Estimates, from a fitted model

For each compound: ML-estimated IP [eV]; ML-estimated band gap [eV]
Rb₃S₃Sb 4.56 2.82
AlZn3As3 5.25 1.27
IN 6.35 2.05
O₄Te₃ 6.36 2.95
Ge₂OTe 5.19 0.91
CsI₄Tl 6.28 1.83
Ba₂GeTe₄ 4.81 1.07
cubic CH₆NSiCl₃ (Pm3̄m) 7.66 5.73
CsK2P 1.74 1.14
MgI₀.₆Br₁.₄ 7.59 5.47
ZrS₀.₆₁Se₁.₃₉ 6.35 1.24
Ga₃LiN₄Zn 5.57 2.79
CaCuSF 4.94 3.23
2H-NaS₂Ta 2.94 1.30
trigonal Pr₁.₈₈Gd₀.₁₂O₃ (P3̄m1) 4.90 4.22
CsLi₂Sb 2.77 1.40
I₉In₂Rb₃ 6.44 2.41
Cd0.9Si0.1As2 5.05 1.08
Pt2C12S2F21 7.94 3.50
AgI₀.₉₉Br₀.₀₁ 6.43 2.82
Cl₂Te 6.64 2.32
Be₂K₂Mg₂P₄Sr 2.75 1.91